For Cd0.2Fe2.8N2 [I4/mmm]: ML-estimated lattice constant a ≈ 4.08 Å